Estimated by a model fitted to DFT

Formula	Theory	Work of separation [J/m²]
I4/mcm CuAl2(101) on Pm-3m AuZn(111)	ML-estimated r2SCAN+rVV10	2.35
LaPt2(111) (Fd-3m) deposited on AuSn(0001) (P6_3/mmc)	ML-estimated r2SCAN+rVV10	2.92